Estimates for ideal, clean interfaces

With surrogate r²SCAN+rVV10, we obtain for CaCN2(01-12) with a LiZn(111) overlayer (remark: this method failed a lab check: work of separation) a work per unit area to separate the interface into two free surfaces of 0.8 J/m2. With surrogate r²SCAN+rVV10, we obtain for PdHg(110) with a La10Si8O3(10-10) overlayer a work per unit area to separate the interface into two free surfaces of 2.05 J/m2. With surrogate r²SCAN+rVV10, we obtain for TaN(10-11) [P-6m2] with a PdCoO2(01-12) overlayer a work per unit area to separate the interface into two free surfaces of 3.93 J/m2. With surrogate r²SCAN+rVV10, we obtain for FeAl6(001) with a NdTe(100) overlayer a work per unit area to separate the interface into two free surfaces of 1.33 J/m2. Calculations on SrGa4(101) with a Pb(111) overlayer with surrogate r²SCAN+rVV10 yield a work per unit area to separate the interface into two free surfaces of 1.19 J/m2. With surrogate r²SCAN+rVV10, we obtain for hexagonal GaN(10-10) with a Ba4Ta2O9(0001) overlayer a work per unit area to separate the interface into two free surfaces of 0.94 J/m2. With surrogate r²SCAN+rVV10, we obtain for TaSi2(11−21) covered by Ni(111) (remark: this method has passed no lab check, and failed one on pairs that react) a reversible work per unit area to separate the interface into two free surfaces of 4.46 J/m2. With surrogate r²SCAN+rVV10, we obtain for Sn(100) with a TiO(20-1) overlayer a work per unit area to separate the interface into two free surfaces of 1.58 J/m2.